Learned estimates of DFT results for real and hypothetical materials (not simulated directly)

the (105) La₆Bi₃O₂ surface in I4/mmm was studied in ML-r²SCAN+rVV10, where its work function Φ equals 2.92 eV. melt-quenched amorphous Fe-Co-B-Si (14 at.% Co, 11 at.% B and 3 at.% Si, balance Fe) was studied in ML-r²SCAN (remark: a learned potential made the glass; the modulus is about 15% above a fully relaxed glass's), where its Young's modulus (Y) equals 160 GPa. Within ML-HSE06, a Mg_Li center in Li₂MnSnSe₄ in I4̄ (remark: further charges may be stable) is found to have an E(0/1+) - E_VBM of 2.23 eV. Within ML-r²SCAN, Ca2O3IrSn4 in P-4m2 is found to have a formation energy of -1.39 eV per atom. The (313) surface of Ga2AlAsSe3 in Cm was studied in an ML model of the study of adsorption in HSE06+D4 (starting from r²SCAN+rVV10's structures), where its sulfur adsorption energy E_ads at the HSE06-D4 level equals -0.36 eV. Within ML-r²SCAN+rVV10 with HSE06 band edges, I4/mmm Ba2PbO4(112) on F-43m AlSb(100), fit 2 is found to have a VBO (Ba₂PbO₄ − AlSb) of -2.05 eV. Within ML-r²SCAN, the (101̄4) Ga₅Al(BO₃)₆ surface in P3̄ is found to have a valence band maximum below the vacuum level of 7.61 eV. An isolated Ge solute atom in Ru in P6₃/mmc was studied in ML-r²SCAN, where its solution energy E_sol (elemental solute reference) equals 0.22 eV. Within ML-r²SCAN with HSE06's shift, glassy La₂₆.₈Al₁₂.₃Y₃.₄O₄₄.₈N₁₂.₆ (remark: a learned potential made the glass; this method failed a lab check) is found to have an estimated Tauc-plot optical bandgap of 3.51 eV. CdGeO₂ in P1 was studied in ML-r²SCAN+U (remark: without LO-TO splitting), where its highest Γ-point phonon frequency equals 726 cm⁻¹. Within ML-r²SCAN, Mn2ZnGa5Co3Ni in P-4m2 is found to have a formation energy of -0.20 eV per atom. Li on Be's site in SrBe2N2 in I4/mcm (in the growth that favours it most) was studied in ML-r²SCAN with HSE06 band edges (remark: further charges may be stable), where its E_form (E_F at midgap) equals 1.33 eV.